Properties predicted by machine learning for possibly hypothetical materials.

Crystal & Symmetry & Functional & Result \\
\hline
Ca2PtCu3In4 & P4/m & ML-DFT (r2SCAN) & ρλ figure of merit along the worst transport axis 19.7 ×10⁻¹⁶ Ω m² \\
Pt2ZnGa3 & P4/mmm & ML-DFT (r2SCAN) & absorption cross section per unit volume of a small sphere in water from 400 to 700 nm 15.2 μm²/μm³ \\